These calculated values have been blurred a little, so none is exact.

Note on a Si–Ga defect pair (Si<sub>Ga</sub>–Ga<sub>Zn</sub>) in IGZO (P2/m, ordered alloy structure): E<sub>b</sub> for neutral defects (positive means attraction) with approximate HSE is about -0.35 eV.
For the unrelaxed work of separation of largely disordered LaNb on top of a-HfSiO<sub>4</sub>, with 2 O/nm² at the interface (remark: a learned potential made the glass), approximate r²SCAN yields 2.77 J m-2.
Q: What is the approximate HSE (+/0) CTL above the VBM for a Sr–Sc defect pair (Sr<sub>Hf</sub>–Sc<sub>Hf</sub>) in ferroelectric orthorhombic hafnia (remark: the host may rearrange around Sc_Hf–Sr_Hf(+1))? A: 0.54 eV.
Approximate r²SCAN E<sub>b</sub> for (Fe<sub>Ga</sub>-Li<sub>i</sub>)<sup>0</sup> formed from Fe<sub>Ga</sub><sup>-</sup> + Li<sub>i</sub><sup>+</sup> (positive means attraction) for a Li–Fe defect pair (Li<sub>i</sub>–Fe<sub>Ga</sub>) in β-gallium(III) oxide: about 0.91 eV.
Note that the approximate HSE interfacial segregation energy (Ge bulk reference) for substitutional Zn on Ge or Si sites at the Si<sub>0.5</sub>Ge<sub>0.5</sub>/Ge(001) interface (1.55 x 10^14 cm^-2) (remark: the alloy is an ordered stand-in) is about 0.0 eV.
With the approximate r²SCAN functional, the interfacial segregation energy (Ge bulk reference) for substitutional Sn on Ge or Si sites at the Ge/Si(110) interface (1.59 x 10^14 cm^-2) works out to about -0.07 eV.
For substitutional N on Ge or Si sites at the Si<sub>0.5</sub>Ge<sub>0.5</sub>/Ge(001) interface (1.55 x 10^14 cm^-2) (remark: another sort of site lies lower; the alloy is an ordered stand-in), the interfacial segregation energy (Ge bulk reference) at the approximate r²SCAN level of theory is about -0.5 eV.
The metastable (3-/4-) CTL below the CBM for C on Al's site next to Ga on Al's site in alpha-Al2O3 (R-3c) (remark: C_Al–Ga_Al(-4) has rearranged away from the named sites; the host may rearrange around C_Al–Ga_Al(-4); C_Al–Ga_Al(-4) may not be converged), according to approximate HSE, is 2.0 eV.
The approximate r²SCAN data give the highest transition state energy for dopant hopping for Mg migration by the vacancy mechanism in Al2O3 (R-3c, corundum, on Al's site, paired with a vacancy of Al, charge -4) (remark: 1 of the search's elastic bands or relaxations gave no result, which could hide a lower path; The guest and the vacancy have formal charges of one sign, so they may repel, and be kept together only by the definition) as about 2.18 eV.
Evaluating the E<sub>b</sub> for neutral defects (positive means attraction) for a Ti–F defect pair (Ti<sub>Al</sub>–F<sub>O</sub>) in α-aluminum oxide with approximate HSE gives about 2.1 eV.
The work per unit area to separate the interface into two free surfaces that approximate r²SCAN+rVV10 assigns to a film of TiSi<sub>2</sub>(010) (Cmcm) on AlGaAs<sub>2</sub>(001) (P-4m2) [zincblende (100)] (remark: this method failed a lab check: work of separation) is 1.99 J m-2.
Our approximate r²SCAN estimate of the E(d = 3.85 Å) − E(nearest pair) for q = -1 (lowest found) for a Ge–Al defect pair (Ge<sub>Si</sub>–Al<sub>Si</sub>) in diamond cubic silicon is about -0.04 eV.
Estimated valence band lineup (film measured from the substrate) for Immm Na2PtO2(001) on P63/mmc LiNbO2(0001) (approximate r²SCAN+rVV10 with HSE06 band edges): -1.67 eV.
The approximate r²SCAN result for the 3D migration energy barrier E<sub>m</sub> of C migration by the vacancy mechanism in Y2O3 (Ia-3, bixbyite, on O's site, paired with a vacancy of O, charge 0) is 3.01 eV.
For BiOCl on MoSSe, the approximate r²SCAN+rVV10 with HSE06 band edges conduction band lineup (top layer measured from the bottom layer) is -0.24 eV.
